Estimates, from a fitted model

# ML-estimated band gap [eV]; ML-estimated incompressibility [GPa]; ML-estimated point of fusion [K]; ML-estimated modulus of elasticity [gigapascals]
La0.89Y0.11H3: 2.02 68 1295 100
Cs2AgBiBr2.63Cl3.37: 2.51 25.6 803 24
Cu2Pr4P6O17: 2.88 72 1411 90
Na0.06Li1.94PtO3: 2.29 111 1347 130
TaIrSi0.06Ge0.94 (F-43m): 1.66 206 2112 230
Mo1.5Ti0.5SBr2: 0.98 31.1 998 42
LiNb0.11Sb0.89O3: 4.07 111 1423 170
ZnSr2Ge2Te3Se2: 1.12 36.7 1074 45
SnZrO3: 2.65 27.1 1443 66
ScRbTe2: 1.70 31.4 1448 48
Ti3La2Cs2O10: 3.49 88 1736 130
CuKBr3: 1.83 15.2 674 18
KC2O2: 3.37 26.2 758 30
PrTl2P2S7: 2.60 27.8 1049 37
Ge0.0206Sn1.0094Te: 0.22 37.9 1016 58
VBPb2O8: 2.37 73 1063 76